CdP2 (space group P43212, #96), Co incorporated on the P sublattice / ML-HSE06 (remark: further charges may be stable) / (+1/0) donor level above the valence band 0.34 eV
CuGa2AsTe2 (space group I-4m2, #119), Mg incorporated on the Cu sublattice / ML-r²SCAN+rVV10 with HSE06 band edges (remark: further charges may be stable) / (+1/0) donor level above the valence band 0.93 eV
BaAl4S7 (space group Pmn21), Si on Al's site / ML-r²SCAN with HSE06 band edges (remark: further charges may be stable) / (+1/0) donor level above the valence band 3.07 eV
NbO(VO4) (space group P4/n, #85), native O interstitial / ML-r²SCAN with HSE06 band edges (remark: further charges may be stable) / (+1/0) donor level above the valence band 1.83 eV
Cu2HfO4 (space group P-1, #2), Co incorporated on the Cu sublattice / ML-r²SCAN with HSE06 band edges (remark: further charges may be stable) / (+1/0) donor level above the valence band 1.49 eV
La3TaO7 (space group Cmcm, #63), native O interstitial / ML-HSE06 (remark: further charges may be stable) / (+1/0) donor level above the valence band 0.78 eV
Y2Se3 (space group Fddd), Nd on Y's site / ML-r²SCAN+rVV10 with HSE06 band edges (remark: further charges may be stable; 4f levels left out) / (+1/0) donor level above the valence band 0.01 eV
ZnAlSbTe (space group R3m, #160), Co incorporated on the Zn sublattice / ML-DD-RSH-CAM (remark: further charges may be stable) / (+1/0) donor level above the valence band 0.03 eV
Ca4SiN4 (space group P21/c, #14), Fe incorporated on the Ca sublattice / ML-HSE06 (remark: further charges may be stable) / (+1/0) donor level above the valence band 1.18 eV
CdZn4Se5 (space group I-4m2, #119), Fe incorporated on the Zn sublattice / ML-r²SCAN with HSE06 band edges (remark: further charges may be stable) / (+1/0) donor level above the valence band 0.61 eV
CaMoO4 (space group P2/c), O vacancy / ML-HSE06 (remark: further charges may be stable) / (+1/0) donor level above the valence band 3.67 eV
Sr6Pd5O15 (space group C2, #5), Cl incorporated on the O sublattice / ML-DD-RSH-CAM (remark: further charges may be stable) / (+1/0) donor level above the valence band 1.67 eV
RbKSnO3 (space group C2/c, #15), Ba incorporated on the K sublattice / ML-r²SCAN with HSE06 band edges (remark: further charges may be stable) / (+1/0) donor level above the valence band 3.66 eV
GeS2 (space group I41/acd), As on Ge's site / ML-HSE06 (remark: further charges may be stable) / (+1/0) donor level above the valence band 1.81 eV
orthorhombic antiperovskite Sr3SiO, native Sr interstitial / ML-r²SCAN with HSE06 band edges (remark: further charges may be stable) / (+1/0) donor level above the valence band 0.66 eV
C10H12MoO2S4 (space group P-1), F on O's site / ML-DD-RSH-CAM (remark: further charges may be stable) / (+1/0) donor level above the valence band 0.94 eV
Zn3FePoSeS3 (space group R3m, #160), native S interstitial / ML-r²SCAN with HSE06 band edges (remark: further charges may be stable) / (+1/0) donor level above the valence band 0.17 eV
NiMo2O7 (space group Pnna, #52), native Mo interstitial / ML-r²SCAN with HSE06 band edges (remark: further charges may be stable) / (+1/0) donor level above the valence band 3.17 eV
InAu3N4 (space group Cm, #8), Lu incorporated on the Au sublattice / ML-r²SCAN with HSE06 band edges (remark: further charges may be stable) / (+1/0) donor level above the valence band 1.06 eV
ScNbO4 (space group Pnc2), interstitial Nb / ML-DD-RSH-CAM (remark: further charges may be stable) / (+1/0) donor level above the valence band 4.66 eV
SrNiF4 (space group I41/a), O on F's site / ML-HSE06 (remark: further charges may be stable) / (+1/0) donor level above the valence band 1.28 eV
Hf2(CN2)N2 (space group P-3m1, #164), Ta incorporated on the Hf sublattice / ML-HSE06 (remark: further charges may be stable) / (+1/0) donor level above the valence band 2.99 eV
Mg8Hg4Te7Se4O (space group P-1, #2), F incorporated on the Te sublattice / ML-HSE06 (remark: further charges may be stable) / (+1/0) donor level above the valence band 1.20 eV